Estimated by a model fitted to DFT

V_{Ga}-Na_{Ga} in beta-Ga₂O₃ [C2/m] was studied in ML-HSE, where its E_bind (positive = bound) for (Na_{Ga}-V_{Ga})⁵⁻ from Na_{Ga}²⁻ + V_{Ga}³⁻ equals -1.43 eV.
Niᵢ-Hf_{In} in bixbyite In₂O₃ [Ia3̄] was studied in surrogate HSE, where its E_bind (positive = bound) for Fermi energy at mid-gap equals -0.85 eV.
Within estimated r²SCAN, interstitial Co diffusion in tetragonal ZrO₂ (+1 charge state) is found to have a migration barrier of 2.03 eV.
Ca_{Si}-Al_{Si} in α-quartz SiO₂ was studied in ML-predicted HSE, where its E_bind (positive = bound) for (Al_{Si}-Ca_{Si})²⁻ from Al_{Si}⁻ + Ca_{Si}⁻ equals -0.24 eV.